Estimated by a model fitted to DFT

Q: What does ML-estimated r2SCAN+rVV10 give for NiSb2 (010) on top of CoSi (110)?
A: The work per unit area to separate the interface into two free surfaces is 1.52 J/m^2.

Q: What does ML-estimated r2SCAN+rVV10 give for VB2 (10-12) on top of Au (100)?
A: The work per unit area to separate the interface into two free surfaces is 3.32 J/m^2.